# Surrogate-model predictions

Calculations on the (001) facet of orthorhombic Fr2GeF4 in Pnma, No. 62 with ML-r2SCAN+rVV10 yield an ionization potential of 4.7 eV.

With ML-r²SCAN, we obtain for cubic SiSn2Te in F-43m, No. 216 an electronic permittivity by r2SCAN of 17.